Estimated by a model fitted to DFT

compound	functional	remark	work of separation [J/m^2]
monoclinic ZrTe₃(001)/C49 ZrSi₂(021) interface	ML-r2SCAN+rVV10	-	0.64
tetragonal FePt(001)/rhombohedral SmSI(0001) interface	ML-r2SCAN+rVV10	this method failed a lab check: work of separation	0.85
cubic V₃Sb(110)/cubic RhSi(110) interface	ML-r2SCAN+rVV10	-	5.21
R-3m LiPb(10-11) on I-42m Ag2ZnSnS4(001)	ML-r2SCAN+rVV10	this method failed a lab check: work of separation	1.41
cubic ZrRu(100)/tetragonal MgF₂(100) interface	ML-r2SCAN+rVV10	this method failed a lab check: work of separation	1.01
Ag(001) on C(110) (diamond structure)	ML-r2SCAN+rVV10	this method failed its lab check	2.04
P63/mmc Cd(0001) on P-3m1 Ac2O3(0001)	ML-r2SCAN+rVV10	this method failed a lab check: work of separation	0.69
R-3m Bi(01-15) on P-3m1 NiTe2(0001)	ML-r2SCAN+rVV10	-	0.45
hexagonal LaCu₂(101̄1)/cubic SrHg(100) interface	ML-r2SCAN+rVV10	-	1.8
Fd-3m YNi2(110) on Pnma Fe3C(010)	ML-r2SCAN+rVV10	-	4.02
Fm-3m ScSb(100) on I-4 BPO4(100)	ML-r2SCAN+rVV10	this method failed a lab check: work of separation	0.45
CoAl(110)/C-ended W₂C(110) (ζ-Fe2N structure)	ML-r2SCAN+rVV10	this method has passed no lab check, and failed one on pairs that react	3.23
cubic VN(100)/tetragonal Ti₃Ge(110) interface	ML-r2SCAN+rVV10	-	2.7
B2 ErMg(100)/M'-GdTaO₄(001) interface	ML-r2SCAN+rVV10	this method failed a lab check: work of separation	2.36
orthorhombic Ta₅B₆(111)/rhombohedral SrNiF₆(112̄0) interface	ML-r2SCAN+rVV10	this method failed a lab check: work of separation	3.44
orthorhombic NiSi(001)/orthorhombic BaBr₂(101) interface	ML-r2SCAN+rVV10	this method failed a lab check: work of separation	0.49
Pm-3m SrMg(111) on P-3m1 Ba5Ta4O15(0001)	ML-r2SCAN+rVV10	this method failed a lab check: work of separation	1.74
Sc(0001)/SrSnO₃(001) (orthorhombic perovskite structure)	ML-r2SCAN+rVV10	this method failed a lab check: a work of adhesion's change between two substrates	5.17
trigonal SrMg₂As₂(0001)/cubic CuCl(111)A interface	ML-r2SCAN+rVV10	-	0.8
cubic ZrN(100)/orthorhombic SrZnO₂(101) interface	ML-r2SCAN+rVV10	this method failed a lab check: work of separation	2.01
Pm-3m TiIr3(110) on Pnma La2TiO5(001)	ML-r2SCAN+rVV10	this method failed a lab check: work of separation	2.3
Pm-3m LuMg(100) on Pnma NaMgF3(001)	ML-r2SCAN+rVV10	this method failed a lab check: work of separation	1.01
β-Mo₂N(101)/orthorhombic Ag₃Sn(001) interface	ML-r2SCAN+rVV10	-	3.19
fcc Au(100)/monoclinic Pd₅B₂(100) interface	ML-r2SCAN+rVV10	-	2.65